monoclinic ordered Cs₀.₄Rb₀.₄Na₀.₂NbO₃ [P2₁/c, #14] was studied in ML-r2SCAN, where its CBM effective mass equals 1.14 m0.
In12GeBi3 [P4/mmm] was studied in ML-r2SCAN, where its ΔHf equals 0.08 eV/atom.
Within ML-r²SCANh, monoclinic Os₃Sb₂Te₄ [P2₁/c, #14] is found to have a ΔHf of -0.09 eV/atom.
a film of P4₁2₁2 MgAs₄(100) on R3̄m KHoS₂(101̄4) was studied in ML-r²SCAN+rVV10 (remark: this method failed a lab check), where its interfacial work of separation equals 0.48 J m-2.